Estimated by a model fitted to DFT

We ran surrogate r2SCAN+rVV10 on Fm-3m ThGe(100) on I4/mmm Sr2ZnN2(001) (remark: this method failed a lab check: work of separation) and found that its work of separation is 0.84 J/m².